Estimates for ideal, clean interfaces

{"formula": "Pmn2₁ Cu₂ZnSiS₄(010)/R-3m Bi₂Te₂S(0001)", "xc": "estimated r2SCAN+rVV10", "W_sep [J/m²]": 0.3}
{"formula": "F-43m CdSe(110)/R-3m B₆As(10-11)", "xc": "estimated r2SCAN+rVV10", "W_sep [J/m²]": 1.4}